LiAlSiTe4 in #6 / ML-r2SCAN meta-GGA / electron polaron binding 18 meV
Cu2SrGeSe4 in I-42m / ML-r2SCAN meta-GGA / electron polaron binding 9 meV
La3AlSnSe7 in #173 / ML-r²SCAN+rVV10 and r²SCAN / electron polaron binding 50 meV
CrAsO3 in #160 / ML-r2SCAN meta-GGA / electron polaron binding 132 meV
Rb12Er2Cl5F13 in #187 / ML-r2SCAN meta-GGA / electron polaron binding 151 meV
InBr3 in #12 / ML-r²SCAN+rVV10 and r²SCAN / electron polaron binding 37 meV
MoH5Si2PO3 in #9 / ML-r²SCAN+rVV10 and r²SCAN / electron polaron binding 137 meV
FrCs7Ca4Cd8Se16 in P-1 / ML-r²SCAN+rVV10 and r²SCAN / electron polaron binding 29 meV
Zn15Sn5Te8Se12 in #62 / ML-r²SCAN+rVV10 and r²SCAN / electron polaron binding 18 meV
β-Ca3N2 / ML-r2SCAN meta-GGA / electron polaron binding 49 meV
Ag2Zn2SiO5 in P21/c / ML-r2SCAN meta-GGA / electron polaron binding 74 meV
BaSc2ZnS5 in #62 / ML-r²SCAN+rVV10 and r²SCAN / electron polaron binding 65 meV
Y3WO6(BO3) in #173 / ML-r2SCAN meta-GGA / electron polaron binding 317 meV
MgScInS4 in #13 / ML-r²SCAN+rVV10 and r²SCAN / electron polaron binding 60 meV
CeAsTeSe2 in #2 / ML-r²SCAN+rVV10 and r²SCAN / electron polaron binding 32 meV
Ge2Si2O7 in #15 / ML-r2SCAN meta-GGA / electron polaron binding 253 meV
Mg3TiHgS6 in Pmn21 / ML-r2SCAN meta-GGA / electron polaron binding 106 meV
B4Sb3As in #215 / ML-r²SCAN+rVV10 and r²SCAN / electron polaron binding 0 meV
Dy2Ge2O7 in C2/m / ML-r2SCAN meta-GGA / electron polaron binding 133 meV
YIn11N12 in #26 / ML-r2SCAN meta-GGA / electron polaron binding 17 meV
DyWSbO6 in #5 / ML-r2SCAN meta-GGA / electron polaron binding 246 meV
Al10Ge3Se4S14 in #7 / ML-r2SCAN meta-GGA / electron polaron binding 65 meV
BaCa3(O2)4 in P2/c / ML-r2SCAN meta-GGA / electron polaron binding 223 meV
Be2InSiGeAs5 in #119 / ML-r2SCAN meta-GGA / electron polaron binding 4 meV
RaAl4O7 in Pmn21 / ML-r2SCAN meta-GGA / electron polaron binding 141 meV
CaTiN2 in Pmmn / ML-r2SCAN meta-GGA / electron polaron binding 69 meV
NaBaP3O6N3H3 in #12 / ML-r2SCAN meta-GGA / electron polaron binding 150 meV
PO2La in #19 / ML-r²SCAN+rVV10 and r²SCAN / electron polaron binding 153 meV
Zr3TiSb3Pt4Pb in #12 / ML-r2SCAN meta-GGA / electron polaron binding 11 meV
NaZnAlS3 in C2/c / ML-r²SCAN+rVV10 and r²SCAN / electron polaron binding 49 meV
Mg2NiN2 in I4/mmm / ML-r2SCAN meta-GGA / electron polaron binding 112 meV
PtSiSeS2 in #12 / ML-r²SCAN+rVV10 and r²SCAN / electron polaron binding 11 meV